3C-SiC(100) with a Hf<sub>2</sub>Si overlayer was studied in ML-r²SCAN with HSE06 band edges (remark: this method failed a lab check), where its Schottky barrier to the conduction band equals 0.43 eV.
Nb4N5 on β-Ga2O3(100) was studied in ML-r²SCAN with HSE06 band edges (remark: this method failed a lab check), where its Schottky barrier to the conduction band equals 0.30 eV.
Within ML-r²SCAN with HSE06 band edges, 6H-SiC(000-1) with a Zr overlayer (remark: this method failed a lab check) is found to have a Schottky barrier to the conduction band of 0.71 eV.
SiGe(110) with an ErSb overlayer was studied in ML-r²SCAN with HSE06 band edges (remark: this method failed a lab check; 4f levels left out), where its Schottky barrier to the conduction band equals 0.70 eV.
VB2 on AlGaN2(000-1) was studied in ML-r²SCAN with HSE06 band edges (remark: this method failed a lab check), where its Schottky barrier to the conduction band equals 1.65 eV.
Within ML-r²SCAN with HSE06 band edges, VIr3 on Ga2AsSb(110) (remark: this method failed a lab check) is found to have a Schottky barrier to the conduction band of 0.13 eV.
VNi2Ga on Si(110) was studied in ML-r²SCAN with HSE06 band edges (remark: this method failed a lab check), where its Schottky barrier to the conduction band equals 0.45 eV.
AlP(001) with a Zr<sub>2</sub>Ga overlayer was studied in ML-r²SCAN with HSE06 band edges (remark: this method failed a lab check), where its Schottky barrier to the conduction band equals 0.44 eV.
Within ML-r²SCAN with HSE06 band edges, α-Ga<sub>2</sub>O<sub>3</sub>(0001) with a Cr overlayer (remark: this method failed a lab check) is found to have a Schottky barrier to the conduction band of 0.44 eV.
Within ML-r²SCAN with HSE06 band edges, diamond(100) with a Gd<sub>3</sub>Si<sub>5</sub> overlayer (remark: this method failed a lab check; 4f levels left out) is found to have a Schottky barrier to the conduction band of 4.34 eV.
Within ML-r²SCAN with HSE06 band edges, GaN(0001) with a Ni<sub>2</sub>In overlayer (remark: this method failed a lab check) is found to have a Schottky barrier to the conduction band of 0.83 eV.
HfPt3 on c-BN(110) was studied in ML-r²SCAN with HSE06 band edges (remark: this method failed a lab check), where its Schottky barrier to the conduction band equals 2.94 eV.